Surrogate-model predictions

| Formula | Symmetry | Case | Method | Result |
|---|---|---|---|---|
| monoclinic HfO2 | P21/c | Cd on Hf's site next to N on O's site | ML-predicted HSE06 hybrid DFT | pairing energy for (Cd_Hf–N_O) (q = -3) formed from Cd_Hf (q = -2) + N_O (q = -1) (positive = bound) -0.54 eV |
| alpha-Al2O3 | R-3c | Zn on Al's site next to interstitial O | ML-HSE06 hybrid DFT | pairing energy for neutral defects (positive = bound) 1.16 eV |
| Si | - | beryllium–tellurium defect pair (Beᵢ–Te_Si) | ML-HSE06 hybrid DFT | pairing energy for neutral defects (positive = bound) 0.77 eV |